Estimated by a model fitted to DFT

I4/mcm Hf2Ge(112) on P4/mmm MnGa(001) / surrogate r2SCAN+rVV10 / work of separation W_sep 3.5 J/m2
Cr (110)/C40-type VSi2 (0001) / surrogate r2SCAN+rVV10 (remark: this method has passed no lab check, and failed one on pairs that react) / work of separation W_sep 4.7 J/m2
Ta (110)/Mg-terminated aluminium diboride-type MgB2 (0001) / surrogate r2SCAN+rVV10 (remark: this method has passed no lab check, and failed one on pairs that react) / work of separation W_sep 3.1 J/m2
Fe (110) on Sr2GeSe4 (100) / surrogate r2SCAN+rVV10 (remark: this method failed a lab check: work of separation) / work of separation W_sep 1.2 J/m2
ZrGe2 (001) on BiOF (001) / surrogate r2SCAN+rVV10 (remark: this method failed a lab check: work of separation) / work of separation W_sep 1 J/m2
LiZn (100) on Pd (100) / surrogate r2SCAN+rVV10 / work of separation W_sep 3.5 J/m2
Pa (101) on Ti6Ge5 (110) / surrogate r2SCAN+rVV10 / work of separation W_sep 3.5 J/m2
YB6 (110) on Mo2N (001) / surrogate r2SCAN+rVV10 / work of separation W_sep 3.1 J/m2
Fm-3m NaCl(100) on I-4m2 KGa3(112) / surrogate r2SCAN+rVV10 / work of separation W_sep 0.3 J/m2
SrCeN2 (10-14) on Ca4P2O (001) / surrogate r2SCAN+rVV10 / work of separation W_sep 0.9 J/m2
Fd-3m LiZn(100) on Cmcm NiB(010) / surrogate r2SCAN+rVV10 / work of separation W_sep 3 J/m2
cubic SrZrO3 (100) on Cs2Se3 (010) / surrogate r2SCAN+rVV10 / work of separation W_sep 0.6 J/m2
P63/mmc Tc(0001) on P6222 TaGe2(0001) / surrogate r2SCAN+rVV10 / work of separation W_sep 4.2 J/m2
AuSn4 (010) on CaO (100) / surrogate r2SCAN+rVV10 (remark: this method failed a lab check: work of separation) / work of separation W_sep 0.7 J/m2
P-6m2 WC(11-20) on Pm-3m SrMg(111) / surrogate r2SCAN+rVV10 / work of separation W_sep 2.6 J/m2
TiSe (10-10) on CdGeAs2 (110) / surrogate r2SCAN+rVV10 (remark: this method failed a lab check: work of separation) / work of separation W_sep 0.8 J/m2